Estimated by a model fitted to DFT

* hcp Os(0001) covered by hexagonal VB2(10-11): ML-predicted r2SCAN+rVV10 work of separation 4.4 J/m²